{"compound": "tin in titanium at 650 K", "method": "ML-r2SCAN", "Gibbs energy of GB segregation [eV]": -0.23}
{"compound": "Cd solute in hcp Co at 650 K", "method": "ML-r2SCAN", "Gibbs energy of GB segregation [eV]": -0.58}
{"compound": "Co in hcp Co at 850 K", "method": "ML-r2SCAN", "Gibbs energy of GB segregation [eV]": -0.10}
{"compound": "beryllium in tungsten at 750 K", "method": "ML-r2SCAN", "Gibbs energy of GB segregation [eV]": -1.84}
{"compound": "sulfur in platinum at 750 K", "method": "ML-r2SCAN", "Gibbs energy of GB segregation [eV]": -1.17}
{"compound": "selenium in tantalum at 900 K", "method": "ML-r2SCAN", "Gibbs energy of GB segregation [eV]": -1.64}
{"compound": "tantalum in tungsten at 550 K", "method": "ML-r2SCAN", "Gibbs energy of GB segregation [eV]": -0.22}
{"compound": "iodine in tantalum at 550 K", "method": "ML-r2SCAN", "Gibbs energy of GB segregation [eV]": -1.25}
{"compound": "thallium in palladium at 450 K", "method": "ML-r2SCAN", "Gibbs energy of GB segregation [eV]": -0.29}
{"compound": "O in Au at 700 K", "method": "ML-r2SCAN", "Gibbs energy of GB segregation [eV]": -0.36}
{"compound": "Os in Pt at 600 K", "method": "ML-r2SCAN", "Gibbs energy of GB segregation [eV]": 0.01}
{"compound": "indium in nickel at 500 K", "method": "ML-r2SCAN", "Gibbs energy of GB segregation [eV]": -0.74}
{"compound": "mercury in silver at 900 K", "method": "ML-r2SCAN", "Gibbs energy of GB segregation [eV]": -0.12}
{"compound": "Li in Ru at 800 K", "method": "ML-r2SCAN", "Gibbs energy of GB segregation [eV]": -0.50}
{"compound": "hafnium in nickel at 450 K", "method": "ML-r2SCAN", "Gibbs energy of GB segregation [eV]": -0.91}
{"compound": "P in Cu at 600 K", "method": "ML-r2SCAN", "Gibbs energy of GB segregation [eV]": -0.86}
{"compound": "mercury in iridium at 600 K", "method": "ML-r2SCAN", "Gibbs energy of GB segregation [eV]": -0.99}
{"compound": "tungsten in aluminum at 450 K", "method": "ML-r2SCAN", "Gibbs energy of GB segregation [eV]": -0.36}
{"compound": "vanadium in tungsten at 450 K", "method": "ML-r2SCAN", "Gibbs energy of GB segregation [eV]": -0.21}
{"compound": "Ti in Cu at 400 K", "method": "ML-r2SCAN", "Gibbs energy of GB segregation [eV]": -0.48}
{"compound": "lithium in silver at 750 K", "method": "ML-r2SCAN", "Gibbs energy of GB segregation [eV]": -0.09}
{"compound": "iridium in titanium at 700 K", "method": "ML-r2SCAN", "Gibbs energy of GB segregation [eV]": -0.53}
{"compound": "nitrogen in palladium at 550 K", "method": "ML-r2SCAN", "Gibbs energy of GB segregation [eV]": -0.38}
{"compound": "B in Ru at 650 K", "method": "ML-r2SCAN", "Gibbs energy of GB segregation [eV]": -1.65}
{"compound": "tin in ruthenium at 500 K", "method": "ML-r2SCAN", "Gibbs energy of GB segregation [eV]": -0.70}
{"compound": "Cd in Cu at 450 K", "method": "ML-r2SCAN", "Gibbs energy of GB segregation [eV]": -0.52}
{"compound": "magnesium in ruthenium at 600 K", "method": "ML-r2SCAN", "Gibbs energy of GB segregation [eV]": -0.58}
{"compound": "Mo in Ti at 450 K", "method": "ML-r2SCAN", "Gibbs energy of GB segregation [eV]": -0.40}
{"compound": "boron in aluminum at 400 K", "method": "ML-r2SCAN", "Gibbs energy of GB segregation [eV]": -0.88}
{"compound": "oxygen in palladium at 700 K", "method": "ML-r2SCAN", "Gibbs energy of GB segregation [eV]": -0.53}
{"compound": "selenium in silver at 400 K", "method": "ML-r2SCAN", "Gibbs energy of GB segregation [eV]": -0.36}
{"compound": "Mn solute in hcp Co at 450 K", "method": "ML-r2SCAN", "Gibbs energy of GB segregation [eV]": -0.23}